ordered Mg0.5Zn0.5Ti4S2 (space group Imm2, No. 44) by ML-r2SCAN → net magnetic moment 0.00 μB per atom
Ca3CdPd3S8 (space group R-3m, No. 166) by ML-r2SCAN → interband ε2 (3 eV) 5.9
BCGe (space group Pnma, No. 62) by ML-r2SCAN → unscreened plasma energy of free electrons 3.8 eV
Li2SbTe3 (space group Cc, No. 9) by ML-r2SCAN → elastic constant (C11) 30 GPa
AuC3Zr4 (space group P6_3/mmc, No. 194) by ML-r2SCAN → daylight through a 10 nm film 30 %
Hf4Zr2TiGa3Pd5 (space group R3m) by ML-r2SCAN → resistivity times mean free path 33 ×10⁻¹⁶ Ω m²
AlAsNi2Ti2 (space group I-42d, No. 122) by ML-r2SCAN → elastic constant (C33) 260 GPa
Ag2Li2Se4U (space group C2/m, No. 12) by ML-r²SCAN+rVV10 → net magnetic moment 0.00 μB per atom
Ag3Ca3Cd3SnTi9 (space group P2_1/c, No. 14) by ML-r2SCAN → interband ε2 (3 eV) 11
C3Cu3Ga4Hf6Si3 (space group P-31m, No. 162) by ML-r2SCAN → permittivity at 633 nm (ε1) 5
F6MgSr (space group P-1, No. 2) by ML-r2SCAN → estimated least direct gap slope with log volume 0.9 eV
Au3Mn (space group Cmce, No. 64) by ML-r2SCAN → formation energy with spin-orbit coupling -0.2 eV/atom
ordered Hf0.75Zr0.25VS4 (space group P-43m, No. 215) by ML-r2SCAN → absorption of a small sphere in water (400 to 700 nm) 8.5 μm²/μm³
Ca2Cu4O11V4 (space group P6_3/mmc, No. 194) by ML-r2SCAN → volume 12 Å³ per atom
F6Ni2Sr (space group P2_1/m, No. 11) by ML-r²SCAN+U and HSE06 → electronic polarisability 8 Å³ per formula unit
NiS3Si (space group C2/m, No. 12), absolute temperature 300 K by ML-r²SCAN+rVV10 → tunnelling percent of conductivity 1